Estimated by a model fitted to DFT

Crystal  Method  Remark  Ideal work of separation [J/m2]
Fm-3m YH2(111) on P-3m1 BaMg2As2(0001)  ML-r²SCAN+rVV10  this method failed a lab check: work of separation  0.8